Calculated results with some random noise added

approximate HSE06 gives the Ga vacancy beside Hf substituting for In in InGaZnO4 (space group P2/m) (an ordered alloy) (remark: Hf_In–v_Ga can rearrange into a lower defect) a -1/-2 level below the conduction band minimum of 2.1 eV.